All values below are estimates from a machine-learned model of what the named method would give, not calculations or measurements. Some random noise has been added.

Using ML-predicted r2SCAN meta-GGA, we find that the dopant segregation energy for a single hydrogen interstitial placed at the BeAu-on-Si(111) interface (remark: an idealized interface) is -0.3 eV.
The value we adopt for the ML-predicted HSE06 hybrid DFT interstitial trapping energy of the titanium interstitial trapped by the BeV cluster in Si (remark: all defects neutral) is 3.2 eV.
Result for an interface between Yb and SiGe(110) containing the Cr_i defect (remark: an idealized interface), ML-predicted r2SCAN meta-GGA level, segregation energy (minimum dopant energy over interface sites minus its energy within the semiconductor): about -1.8 eV.
The value we adopt for the ML-predicted HSE06 hybrid DFT binding energy (positive if they attract) (between neutral defects) of the O-In pair (O<sub>S</sub>–In<sub>W</sub>) in 2H-WS<sub>2</sub> (P6<sub>3</sub>/mmc) is 0.3 eV.
In this work, the segregation energy (dopant energy at the best interface site minus that inside the semiconductor) for the Sb_Si substitutional defect at the IrO2/Si(110) interface (remark: an idealized interface) at the ML-predicted r2SCAN meta-GGA level is about -0.5 eV.
The ML-predicted HSE06 hybrid DFT prediction for the attachment energy (one extra neutral interstitial joining a neutral cluster, positive if bound) of diamond-cubic germanium containing a single chlorine interstitial attached to a single Te3V defect is about 2.5 eV.
[ML-predicted r2SCAN meta-GGA] The interface segregation energy (referenced to the dopant inside the semiconductor, negative if the best interface site attracts it) for the antimony-on-Si substitution at the plane of contact between Rh2Si and Si(110) (remark: an idealized interface) is -0.7 eV.
The table lists the ML-predicted HSE06 hybrid DFT E<sub>bind</sub> for neutral pair from neutral constituents (isolated defects minus complex) for the complex formed by N on the O site and P on the O site in m-hafnium oxide as 1.5 eV.
